At the ML-r²SCAN level, an As₂Cs₄Ti₁₂Zn₃(100) slab (P2₁/c) shows an E_vac − EF of 1.9 eV.